Machine-learning estimates (not calculations).

- Zn3Ni14Ag3Pd6Pt10 [#65], (111) facet: ML-r2SCAN meta-GGA vacuum work function 4.63 eV
- Zr2Ga2SbSe [#8]: ML-r2SCAN meta-GGA ΔEf -0.81 eV per atom